Rough figures, taken from calculations and perturbed at random

When interstitial O in Nb (bcc) is calculated with approximate r2SCAN, the migration enthalpy (in all three dimensions) is 1.21 eV.
We ran approximate HSE06 on Cu interstitial with charge +2 in Ga2O3 (C2/m) (β-phase, unpaired electrons: 1) and found that its long-range migration barrier (along [0 1 0]) is 0.55 eV.